{"formula": "AgGa₂Au₂", "sg": "R3̄m, rhombohedral", "xc": "ML-r²SCAN", "estimated band gap [eV]": 0.00}
{"formula": "junction between Zn₀.₉₃₇₅Mg₀.₀₆₂₅O and AlN grown on Al₀.₆₂₅Ga₀.₃₇₅N(0001)", "xc": "ML-HSE06 + SOC", "remark": "this method failed a lab check", "valence band offset of Mg₀.₀₆₂₅Zn₀.₉₃₇₅O with respect to AlN [eV]": 0.75}
{"formula": "Al(110) contact to monolayer WSSe (Se side down)", "xc": "ML-r2SCAN+rVV10 with HSE06 band edges", "remark": "this method failed a lab check", "Schottky barrier Φ_n [eV]": 0.69}
{"formula": "SrCaSc2Ti2S9", "sg": "P1", "case": "(001) surface, from the bulk band edges", "xc": "ML-r²SCAN", "ionization potential (IP) [eV]": 4.64}